Rough figures, taken from calculations and perturbed at random.

Modelling crystalline W3YC4 on amorphous Al2O3 with 4.5 O/nm² between them (remark: a learned potential made the glass) with approximate r2SCAN meta-GGA, one finds that the work of separation W<sub>sep</sub> without relaxation is about 2.3 J m⁻².
Evaluating the conduction band offset E<sub>c</sub>(MoTeS) − E<sub>c</sub>(MoTe<sub>2</sub>) for MoTeS on MoTe2 with approximate r²SCAN+rVV10 with HSE06 band edges gives -0.66 eV.
The approximate r2SCAN meta-GGA result for the energy on the Ga site in the third GaN atomic layer relative to the main interface site of a substitutional Be impurity (Ga or In site) at the In<sub>0.25</sub>Ga<sub>0.75</sub>N/GaN(0001) interface (2.85×10¹⁴ per cm²) is about 0.3 eV.
Next is the interface of Ge on Si(110), where approximate HSE06 hybrid DFT puts the valence band offset E<sub>v</sub>(Ge) − E<sub>v</sub>(Si) at 0.88 eV.
The approximate r2SCAN meta-GGA binding energy of the complex (positive means attraction) for Al<sub>In</sub> (q = 0) + N<sub>O</sub> (q = -1) ⇌ (Al<sub>In</sub>–N<sub>O</sub>) (q = -1) for a nitrogen–aluminum defect pair (N<sub>O</sub>–Al<sub>In</sub>) in cubic In<sub>2</sub>O<sub>3</sub> is about 0.06 eV.
This section concerns a WSe<sub>2</sub>/antimonene heterobilayer, whose conduction band offset E<sub>c</sub>(WSe<sub>2</sub>) − E<sub>c</sub>(antimonene) in approximate r²SCAN+rVV10 with HSE06 band edges is 0.33 eV.
The approximate r²SCAN with HSE06 band edges value of the electron Schottky barrier for ScSi on Si(110), with segregated In (remark: this method failed its lab check) is about 0.54 eV.
When a zirconium dopant on a scandium site in cubic O<sub>3</sub>Sc<sub>2</sub> is treated with approximate r2SCAN meta-GGA, the metastable transition level ε(0/1-) measured from the VBM is about 4.6 eV.
If approximate r²SCAN+rVV10 with HSE06 band edges is used for hexagonal Mg<sub>3</sub>BN<sub>3</sub> (10-10)/tetragonal HfO<sub>2</sub> (100), the resulting valence band offset E<sub>v</sub>(Mg<sub>3</sub>BN<sub>3</sub>) − E<sub>v</sub>(HfO<sub>2</sub>) is about 1.65 eV.
Question: For Sb substituting for Ge or Si at the Si<sub>0.75</sub>Ge<sub>0.25</sub>/Si(001) heterointerface (1.69×10¹⁴ per cm²) (remark: the alloy is an ordered stand-in), what is the E(impurity in Si<sub>0.75</sub>Ge<sub>0.25</sub>) − E(impurity in Si) in approximate r2SCAN meta-GGA? Answer: about -0.04 eV.
The approximate r²SCAN+rVV10 with HSE06 band edges prediction for the valence band offset E<sub>v</sub>(GaSb) − E<sub>v</sub>(Bi<sub>2</sub>Te<sub>2</sub>Se) of F-43m GaSb(111)A on R-3m Bi2Te2Se(0001) is about 1.40 eV.
With the approximate HSE06 hybrid DFT functional, the energy difference, bulk interstitial in GaN minus principal interface site for the fluorine interstitial at the interface between Al<sub>0.25</sub>Ga<sub>0.75</sub>N and the GaN(0001) substrate (2.85×10¹⁴ per cm²) works out to 0.13 eV.
In the case of Sn for Si in plane 4 (site 1, with 4 Si as neighbours) at a contact of amorphous Zr0.50Si0.50 on Si, sample 2, the electron Schottky barrier shift Δφ<sub>Bn</sub> from approximate r²SCAN (Ansatz, on VASP's structure, spin orbit: False) is -0.1 eV.
Note that the approximate r2SCAN meta-GGA E<sub>seg</sub>,min for Hg dissolved in Mo at 650 K is about -1.72 eV.
